Approximate values from a learned model for materials that may not exist

When Sb(0001) on a TiAl-ended antiperovskite-type Ti3AlC(001) substrate is calculated with ML-r2SCAN+rVV10 (remark: this method failed a lab check), the ideal work of separation (W_sep) is 1.4 J m⁻².

When tetragonal In2Ga2Sb (space group P4/mbm) is calculated with ML-r2SCAN+rVV10, the estimated bandgap energy is 0.0 eV.